Crystal; Symmetry; Theory; Remark; Result
a-In0.66Ge0.27Sn0.07O1.67; -; ML-r2SCAN; a learned potential made the glass; εs 14.1
a-Ge0.7Ta0.22Ti0.08O2.11; -; ML-r2SCAN+rVV10; a learned potential made the glass; formation energy relative to the pure elements -2.16 eV/atom
tetragonal CaY2Be2P4ON10; P4bm; ML-r2SCAN; -; CBM effective mass 1.06 m_e
tetragonal NiMg3As4; I-42m; ML-r2SCAN+rVV10; -; formation energy from the elements -0.37 eV/atom
interface between a-Ta0.7Al0.3O2.2 and InGaAs2; -; ML-r2SCAN with hybrid band edges; "a learned potential made the glass; this method failed a lab check"; conduction-band edge of Ta0.7Al0.3O2.2 above that of InGaAs2 2.32 eV
CaSn2P2; P63/mmc; ML-r2SCAN+rVV10; -; effective mass of holes 0.258 m_e
rubidium bromide (110)/copper gallium diselenide (101) heterointerface; -; ML-r2SCAN+rVV10 with HSE06 band edges; -; valence-band edge of RbBr above that of CuGaSe2 -2.33 eV
a-Ge0.49P0.21Te0.3; -; ML-r2SCAN with HSE06's shift; "a learned potential made the glass; this method failed a lab check"; estimated band gap energy by the Tauc method 0.30 eV